Machine-learning estimates, not calculations

## baddeleyite-type HfO2, S on O's site next to interstitial C
surrogate HSE06 results
binding energy of the complex formed via S_O(+4) + C_i(+4) → S_O–C_i(+8): -2.36 eV